Estimated by a model fitted to DFT

Calculations on Hf on O's site next to a vacancy of O in monoclinic HfO2 (P21/c) with surrogate HSE06 (remark: shallow levels aren't counted) yield a (2+/3+) level relative to the valence band maximum of 3.22 eV.